Machine-learning estimates, not calculations

silicon, complex formed by a substitutional gallium impurity and an interstitial vanadium atom
functional: estimated HSE06
binding energy Eb for neutral pair from neutral constituents (positive = bound): 1.64 eV

wurtzite GaN, Fe on Ga's site next to Zr on Ga's site
functional: ML-HSE06
charge-conserving binding energy for Fe_Ga(0) + Zr_Ga(+1) → Fe_Ga–Zr_Ga(+1): 0.09 eV

HfO2 [Pca21], interstitial N directly beside N on the O sublattice
functional: ML-estimated HSE06
energy gain upon N_O(0) + N_i(+2) → N_O–N_i(+2): 2.02 eV

zinc-blende BAs, I-on-As substitution next to Mg on the B sublattice
functional: estimated HSE06
energy released by the reaction I_As(0) + Mg_B(-1) → I_As–Mg_B(-1): 0.61 eV

Hf0.5Zr0.5O2 in hafnia's polar orthorhombic form, with Hf and Zr in alternate (001) planes, Na on Zr's site next to a vacancy of Zr
functional: ML-HSE06
defect-pair binding energy for Na_Zr(0) + v_Zr(0) → Na_Zr–v_Zr(0): 1.45 eV

theta-Al2O3 [C2/m], first-neighbour pair formed by the Sn_Al substitutional defect and an extra Li atom between lattice sites
functional: ML-estimated HSE06
binding energy (positive if they attract) (Fermi level at mid-gap): -0.51 eV

zinc-blende GaSb, N_Sb substitutional defect adjacent to substitutional Re on the Ga site
functional: ML-HSE06
pair binding energy at total charge +1: 0.23 eV

monoclinic ZrO2, Ca substituting for Zr next to Mg substituting for Zr
functional: ML-predicted HSE06
energy gain upon Ca_Zr(-2) + Mg_Zr(-2) → Ca_Zr–Mg_Zr(-4): -0.58 eV

HfSiO4 [I41/amd], germanium substituting for hafnium paired with zinc replacing a silicon atom
functional: ML-estimated HSE06
pair binding energy (Ge_Hf(0) + Zn_Si(+1) → Ge_Hf–Zn_Si(+1)): 0.75 eV

germanium, P on the Ge site paired with a Pd atom occupying a Ge site
functional: ML-predicted HSE06
reaction energy gain for P_Ge(+1) + Pd_Ge(-1) → P_Ge–Pd_Ge(0): 0.61 eV

α-quartz SiO2, substitutional barium on the silicon sublattice paired with substitutional carbon on the oxygen sublattice
functional: surrogate HSE06
binding energy associated with Ba_Si(+1) + C_O(+2) → Ba_Si–C_O(+3): 6.32 eV

CaF2 [Fm-3m], Ta_Ca substitution next to a missing fluorine atom
functional: ML-HSE06
binding energy (attraction positive) for Ta_Ca(0) + v_F(0) → Ta_Ca–v_F(0): 1.16 eV